| Compound | Space group | Theory | Static dielectric constant κ |
|---|---|---|---|
| WTeO6 | P21/c, No. 14 | ML-r2SCAN and HSE06 | 32.5 |
| Si2TeS3 | Cm, No. 8 | ML-r2SCAN and r2SCAN+rVV10 | 5.41 |
| Na4Sn2Si3O10 | C2/m, No. 12 | ML-r2SCAN+U, with HSE06's ε∞ | 9.9 |
| Ba2GeC4S10 | P42/mbc, No. 135 | ML-r2SCAN and r2SCAN+rVV10 | 7.3 |
| calcium zinc bismuth phosphide (Ca2ZnBiP) | Cmc21, No. 36 | ML-r2SCAN and r2SCAN+rVV10 | 18.9 |
| Nd4FeOS6 | P63mc | ML-r2SCAN+U and HSE06 | 20.8 |
| RuSiSe | P21/c, No. 14 | ML-r²SCAN | 28.3 |
| thorium hafnium oxide (ThHfO4) | I41/a, No. 88 | ML-r²SCAN | 34.0 |
| beryllium cadmium selenide (BeCdSe2) | Pmn21, No. 31 | ML-r2SCAN and r2SCAN+rVV10 | 9.2 |
| calcium silver cobalt fluoride (CaAgCoF6) | P21/m, No. 11 | ML-r2SCAN+U and HSE06 | 9.0 |
| Cs2Cu2Te7Se | P21, No. 4 | ML-r2SCAN and r2SCAN+rVV10 | 14.6 |
| TbH2Br | R-3m | ML-r2SCAN and r2SCAN+rVV10 | 10.2 |
| calcium hafnium tin oxide (CaHfSnO5) | C2/c, No. 15 | ML-PBE0 | 22.3 |
| silver vanadium oxide (Ag3VO4) | P213, No. 198 | ML-r2SCANh | 9.9 |
| Ca3Al4Cu3Ge6O24 | Ia-3d, No. 230 | ML-r²SCAN | 10.2 |
| cesium yttrium neptunium telluride (Cs3Y2NpTe6) | C2/m, No. 12 | ML-r2SCAN and r2SCAN+rVV10 | 11.6 |
| tin titanium oxide (SnTiO3) | R-3, No. 148 | ML-r²SCAN | 22.7 |
| Na10SbAsO10 | Pna21, No. 33 | ML-r²SCAN | 7.6 |
| LaCeH2Se2 | P-6m2 | ML-r²SCAN | 17.5 |
| cesium zirconium nitride (CsZr2N3) | P-3m1, No. 164 | ML-r²SCAN | 43.6 |
| cobalt chloride (CoCl2) | P-3m1, No. 164 | ML-r2SCAN+U+rVV10 and PBEsol+U | 6.21 |
| calcium yttrium telluride (CaY2Te4) | Cccm, No. 66 | ML-r2SCAN and r2SCAN+rVV10 | 16.8 |
| lithium niobium telluride (Li3NbTe4) | C2, No. 5 | ML-r²SCAN | 15.5 |
| BeInPSe | Pmn21, No. 31 | ML-r2SCAN+rVV10 | 10.3 |
| C7H5Br2NO | P212121, No. 19 | ML-r2SCAN and r2SCAN+rVV10 | 4.17 |
| Ba2LaZn2TaO8 | P4/mmm, No. 123 | ML-r²SCAN | 58.8 |
| V7SbO20 | P4/n, No. 85 | ML-r2SCAN+rVV10 | 63.8 |
| Cr2Sn3O12 | Pbcn | ML-r2SCAN+U+rVV10, with HSE06's ε∞ | 9.2 |
| gadolinium barium titanium oxide (Gd2BaTiO6) | P21/c, No. 14 | ML-r2SCAN, with HSE06's ε∞ | 38.5 |
| Ba9Ac8Y4O27 | C2/c | ML-r²SCAN | 27.1 |
| NbGa26As27 | F-43m | ML-r²SCAN | 14.2 |
| Zn4GeS5 | P3m1, No. 156 | ML-r2SCAN and HSE06 | 12.3 |